Estimates, from a fitted model

Columns: ML-estimated Vickers hardness H_V [GPa]; ML-estimated thermal conductivity [W/(m K)]; ML-estimated compression modulus [GPa]; ML-estimated formation enthalpy [eV/atom]
aluminum monotelluride (AlTe): 0.71 7.9 27.9 -0.52
Ba2Nb2B4O13: 6.1 2.25 67 -3.0
ScS0.1926Se0.7704: 3.9 10.3 95 -1.9
SnTeS: 1.1 1.60 28.5 -0.34
PtRu4Sb12: 5.5 3.55 117 -0.29
CoCuNi: 1.9 111 164 0.00
Ta2SnC (No. 194): 4.3 30.6 205 -0.45
Mn3SiC2: 8 9.8 177 -0.20
Pt0.98Au0.02: 0.75 62 288 0.03
MgSnP2: 4.8 7.8 63 -0.42
K2InGaTe4: 1.1 0.83 18.8 -0.8
Ti0.08Hf0.92C: 29 30.9 242 -1.1
V23B6: 15 28.3 213 -0.39
Ta0.99Re0.01 (Im-3m): 1.2 55 198 -0.04
Tm0.9Co0.04Fe5.96Sn6: 5.8 6.9 113 -0.14
P5Pt12: 4.2 12.3 213 -0.42
Ta1.43Co1.57: 13 13.5 246 -0.24
Ti0.4Mo0.6B2: 25 68 272 -0.68
Fe0.9215B0.0485Sb1.99As0.02O4: 2.7 2.20 48.3 -1.5
CoN2Mo: 13 32.7 282 -0.29
Ga4O: 3.2 9.9 64 -0.59
Hf2O7Sb2: 6.6 2.15 99 -2.7
YIr5 (No. 216): 5.9 20.4 246 -0.27
HfTa4B5: 26 55 281 -0.9
TaAl4Co2 (No. 71): 7.9 29.1 159 -0.46
Ca3I2MoO5: 3.0 1.68 36.2 -2.5
Nb3.94Ge0.06: 1.2 37.4 176 -0.05
SmMn2Sn2: 2.9 4.45 65 -0.42
AlFe2Si: 9 39.9 204 -0.37
Eu3Ge4.5O0.5: 3.6 1.27 60 -1.0
CrCo2As (No. 225): 7.2 15.4 195 -0.25
Er0.7Mn0.3Zn2: 3.8 17.6 79 -0.33